Surrogate-model predictions

[ML-predicted HSE06] wurtzite AlN, As–Re defect pair (AsN–ReAl): pair binding energy for Fermi energy at the valence band edge (isolated defects minus complex) = -1.43 eV
[ML-HSE06] monoclinic HfO2 (P2_1/c, monoclinic), Al–vacancy defect pair (AlHf–VHf): pair binding energy for Fermi energy at the conduction band edge (isolated defects minus complex) = -0.01 eV
[estimated HSE06] 3C-SiC (F-43m, cubic), Cl–Cl defect pair (ClC–ClSi): pair binding energy for Cl_C[+] + Cl_Si[−] -> (Cl_C–Cl_Si)[0] (isolated defects minus complex) = 3.11 eV
[ML-predicted HSE06] c-In2O3, Ca–W defect pair (CaIn–WIn): pair binding energy for neutral pair from neutral constituents (isolated defects minus complex) = 3.34 eV
[estimated HSE06] monoclinic ZrO2 (P21/c), C on Zr's site next to Ga on O's site: pair binding energy for neutral pair from neutral constituents (isolated defects minus complex) = 3.14 eV
[ML-estimated HSE06] HfZrO4 (Pc), La on Zr's site next to Sc on Zr's site, an ordered alloy: pair binding energy for Fermi energy at mid-gap (isolated defects minus complex) = -0.11 eV
[surrogate HSE06] CuAu-type InGaAs2, Al–Sc defect pair (AlIn–ScGa), ordered mixed crystal: pair binding energy for Al_In[0] + Sc_Ga[0] -> (Al_In–Sc_Ga)[0] (isolated defects minus complex) = 0.02 eV